Calculated results with some random noise added

| formula | symmetry | case | method | remark | result |
|---|---|---|---|---|---|
| low quartz (silicon(IV) oxide) | - | magnesium–germanium defect pair (Mg_Si–Ge_Si) | approximate HSE06 | the host may rearrange around Mg_Si(0) | association energy (Ge_Si (q = 0) + Mg_Si (q = 0) -> (Ge_Si–Mg_Si) (q = 0), positive means attraction) 0.08 eV |
| wurtzite gallium mononitride | P6_3mc | vacancy–cadmium defect pair (v_Ga–Cd_Ga) | approximate HSE06 | Cd_Ga–v_Ga can rearrange into a lower defect | association energy (Cd_Ga (q = -1) + v_Ga (q = -1) -> (Cd_Ga–v_Ga) (q = -2), positive means attraction) -0.43 eV |
| monoclinic HfZrO4 (hafnium zirconate) | Pc | vacancy–carbon defect pair (v_O–C_O), chemically ordered alloy | approximate HSE06 | the host may rearrange around C_O–v_O(+6); C_O–v_O(+6) may not be converged; the host may rearrange around C_O(+4) | association energy (C_O (q = +4) + v_O (q = +2) -> (C_O–v_O) (q = +6), positive means attraction) -0.8 eV |
| c-diindium trioxide | - | molybdenum–fluorine defect pair (Mo_In–F_O) | approximate HSE06 | - | association energy (F_O (q = +1) + Mo_In (q = +1) -> (F_O–Mo_In) (q = +2), positive means attraction) -0.42 eV |
| monoclinic zirconium(IV) oxide | P2_1/c | strontium–aluminum defect pair (Sr_Zr–Al_Zr) | approximate HSE06 | - | association energy (Al_Zr (q = -1) + Sr_Zr (q = -2) -> (Al_Zr–Sr_Zr) (q = -3), positive means attraction) 0.53 eV |
| alpha-Al2O3 | R-3c | Ca on Al's site next to a vacancy of Al | approximate HSE06 | Ca_Al–v_Al(+1) can rearrange into a lower defect; a lower state of Ca_Al–v_Al(+1) may be missing; Ca_Al–v_Al can rearrange into a lower defect; the host may rearrange around v_Al(+1); v_Al can rearrange into a lower defect | association energy (Ca_Al (q = 0) + v_Al (q = +1) -> (Ca_Al–v_Al) (q = +1), positive means attraction) 1.56 eV |
| zinc-blende cadmium(II) telluride | - | gallium–silver defect pair (Ga_Cd–Ag_Cd) | approximate HSE06 | - | association energy (Ag_Cd (q = -1) + Ga_Cd (q = +1) -> (Ag_Cd–Ga_Cd) (q = 0), positive means attraction) 0.47 eV |
| baddeleyite-type hafnium(IV) oxide | - | vacancy–sulfur defect pair (v_Hf–S_O) | approximate HSE06 | S_O–v_Hf(0) can rearrange into a lower defect; S_O–v_Hf can rearrange into a lower defect; v_Hf(-4) may not be converged | association energy (Fermi level in the middle of the gap, positive means attraction) 4.11 eV |
| beta-gallium sesquioxide | C2/m | lithium–sulfur defect pair (Li_i–S_O) | approximate HSE06 | S_O–Li_i(+5) may not be converged; S_O(+4) may not be converged; the host may rearrange around S_O(+4) | association energy (Fermi level at the host's own trapped hole's level, positive means attraction) -1.46 eV |
| beta-trisilicon tetranitride | - | phosphorus–carbon defect pair (P_Si–C_N) | approximate HSE06 | - | association energy (C_N (q = -1) + P_Si (q = +1) -> (C_N–P_Si) (q = 0), positive means attraction) 1.41 eV |
| rock-salt magnesium monoxide | - | hydrogen–hydrogen defect pair (H_i–H_i) | approximate HSE06 | - | association energy (Fermi level at the conduction band minimum, positive means attraction) 0.03 eV |
| hexagonal lanthanum sesquioxide | - | zirconium–yttrium defect pair (Zr_La–Y_La) | approximate HSE06 | a level of Zr_La(0) may be missing | association energy (neutral pair from neutral constituents, positive means attraction) 0.36 eV |
| zinc-blende indium monophosphide | - | oxygen–nitrogen defect pair (O_P–N_P) | approximate HSE06 | - | association energy (neutral pair from neutral constituents, positive means attraction) 0.08 eV |
| diamond cubic elemental silicon | Fd-3m | sulfur–boron defect pair (S_Si–B_Si) | approximate HSE06 | - | association energy (neutral pair from neutral constituents, positive means attraction) 1.09 eV |
| 3C-SiC | F-43m | O on C's site next to interstitial H | approximate HSE06 | - | association energy (O_C (q = +2) + H_i (q = -1) -> (O_C–H_i) (q = +1), positive means attraction) 1.68 eV |
| cubic Y2O3 | Ia-3 | interstitial H next to interstitial O | approximate HSE06 | - | association energy (neutral pair from neutral constituents, positive means attraction) 3.12 eV |
| zinc-blende GaP | F-43m | Mg on Ga's site next to S on P's site | approximate HSE06 | - | association energy (Fermi level in the middle of the gap, positive means attraction) 0.65 eV |
| wurtzite AlN | P63mc | Be on Al's site next to Zn on Al's site | approximate HSE06 | - | association energy (Be_Al (q = 0) + Zn_Al (q = -1) -> (Be_Al–Zn_Al) (q = -1), positive means attraction) -0.06 eV |
| tetragonal strontium titanium trioxide | - | fluorine–fluorine defect pair (F_O–F_O) | approximate HSE06 | sensitive to the host's soft mode; the perfect host can distort, which the reference lacks | association energy (neutral pair from neutral constituents, positive means attraction) -0.35 eV |
| germanium-I | - | silicon–nitrogen defect pair (Si_Ge–N_Ge) | approximate HSE06 | - | association energy (N_Ge (q = +1) + Si_Ge (q = 0) -> (N_Ge–Si_Ge) (q = +1), positive means attraction) -0.03 eV |
| 2H-moly disulfide | P6_3/mmc | phosphorus–carbon defect pair (P_S–C_S) | approximate HSE06 | - | association energy (neutral pair from neutral constituents, positive means attraction) 0.98 eV |
| CuAu-type InGaAs2 | - | tin–silicon defect pair (Sn_In–Si_In), chemically ordered alloy | approximate HSE06 | - | association energy (neutral pair from neutral constituents, positive means attraction) 0 eV |
| alpha-quartz germanium(IV) oxide | P3_121 | silicon–nitrogen defect pair (Si_Ge–N_O) | approximate HSE06 | - | association energy (neutral pair from neutral constituents, positive means attraction) -0.46 eV |
| wurtzite zinc monoxide | - | nitrogen–magnesium defect pair (N_O–Mg_Zn) | approximate HSE06 | - | association energy (neutral pair from neutral constituents, positive means attraction) -0.4 eV |
| monoclinic InGaZnO4 (indium gallium zinc oxide) | P2/m | fluorine–nitrogen defect pair (F_i–N_O), chemically ordered alloy | approximate HSE06 | N_O–F_i(0) can rearrange into a lower defect; the host may rearrange around N_O–F_i(0); N_O–F_i can rearrange into a lower defect; F_i can rearrange into a lower defect | association energy (neutral pair from neutral constituents, positive means attraction) 1.32 eV |
| tetragonal HfSiO4 (hafnium(IV) silicate) | I4_1/amd | lanthanum–lanthanum defect pair (La_Hf–La_Hf) | approximate HSE06 | - | association energy (La_Hf (q = 0) + La_Hf (q = +1) -> (La_Hf–La_Hf) (q = +1), positive means attraction) -0.18 eV |
| cubic C (carbon) | Fd-3m | vacancy–magnesium defect pair (v_C–Mg_C) | approximate HSE06 | Mg_C–v_C(-4) may not be converged | association energy (Mg_C (q = -2) + v_C (q = -2) -> (Mg_C–v_C) (q = -4), positive means attraction) 6.17 eV |
| rhombohedral lanthanum aluminium oxide | R-3c | hafnium–calcium defect pair (Hf_Al–Ca_La) | approximate HSE06 | - | association energy (Ca_La (q = -1) + Hf_Al (q = +1) -> (Ca_La–Hf_Al) (q = 0), positive means attraction) 0.09 eV |